Surrogate-model predictions

1. interface between Tl(0001) and WSi2(101): ML-estimated r2SCAN+rVV10 (remark: this method has passed no lab check, and failed one on pairs that react) work of separation 1.45 J/m²
2. rhombohedral RbDyS2(0001) with a cubic AlAs(110) overlayer: ML-estimated r2SCAN+rVV10 work of separation 0.18 J/m²
3. P-3m1 SiTe2(0001) on R-3m YOF(0001): ML-estimated r2SCAN+rVV10 (remark: this method failed a lab check: work of separation) work of separation 0.34 J/m²
4. Nb(110) on GaN(11−20) (wurtzite structure): ML-estimated r2SCAN+rVV10 (remark: this method failed its lab check) work of separation 3.01 J/m²
5. C2/m Nb2Se(001) on I41/a CaZnF4(101): ML-estimated r2SCAN+rVV10 (remark: this method failed a lab check: work of separation) work of separation 0.75 J/m²
6. tetragonal BaTiO3(100) with a tetragonal LaCuOSe(102) overlayer: ML-estimated r2SCAN+rVV10 work of separation 1.5 J/m²
7. Pm-3m ErMg(111) on R-3m CaCN2(01-12): ML-estimated r2SCAN+rVV10 (remark: this method failed a lab check: work of separation) work of separation 1.03 J/m²
8. Pnma NiGe(001) on P42/mnm MgH2(100): ML-estimated r2SCAN+rVV10 (remark: this method failed a lab check: work of separation) work of separation 1.17 J/m²
9. tetragonal LaOF(101) with a hexagonal Zr5Al3C(0001) overlayer: ML-estimated r2SCAN+rVV10 (remark: this method failed a lab check: work of separation) work of separation 1.45 J/m²
10. hexagonal AlB2(0001) with an orthorhombic Ga(100) overlayer: ML-estimated r2SCAN+rVV10 work of separation 1.58 J/m²
11. P2/c NiWO4(120) on P2/c YTaO4(001): ML-estimated r2SCAN+rVV10 work of separation 1.49 J/m²
12. Pm-3n Nb3Te(111) on Imm2 Cu2SnTe3(101): ML-estimated r2SCAN+rVV10 work of separation 2.75 J/m²
13. rhombohedral BiFeO3(11-20) with a rhombohedral RbSmO2(10-14) overlayer: ML-estimated r2SCAN+rVV10 work of separation 1.33 J/m²
14. R-3m Bi(01-12) on P63/mmc Nb4AlC3(0001): ML-estimated r2SCAN+rVV10 work of separation 2.94 J/m²
15. cubic PbS(110) with a cubic NdMg2(111) overlayer: ML-estimated r2SCAN+rVV10 (remark: this method failed a lab check: work of separation) work of separation 1.87 J/m²
16. F-43m GaN(110) on F-43m TaRuSb(110): ML-estimated r2SCAN+rVV10 work of separation 2.52 J/m²
17. cubic Na2Te(111) with a cubic Rh(100) overlayer: ML-estimated r2SCAN+rVV10 (remark: this method failed a lab check: work of separation) work of separation 1.1 J/m²
18. orthorhombic LaGaO3(001) with a cubic ZrRu(110) overlayer: ML-estimated r2SCAN+rVV10 (remark: this method failed a lab check: work of separation) work of separation 2.63 J/m²
19. Cmcm LaRh(001) on Pnnm Pd2B(101): ML-estimated r2SCAN+rVV10 work of separation 3.03 J/m²
20. rhombohedral PtCoO2(11-20) with a cubic InTe(100) overlayer: ML-estimated r2SCAN+rVV10 work of separation 1.63 J/m²
21. tetragonal ZnF2(100) with a monoclinic MgV2O6(001) overlayer: ML-estimated r2SCAN+rVV10 work of separation 0.82 J/m²
22. hexagonal ZnO(11-20) with an orthorhombic Pd2B(010) overlayer: ML-estimated r2SCAN+rVV10 (remark: this method failed a lab check: work of separation) work of separation 1.34 J/m²
23. Fm-3m NaI(110) on Pm-3m SrTiO3(110): ML-estimated r2SCAN+rVV10 work of separation 0.46 J/m²
24. Pnma Cr3C2(001) on Pnma PtGe(101): ML-estimated r2SCAN+rVV10 work of separation 3.42 J/m²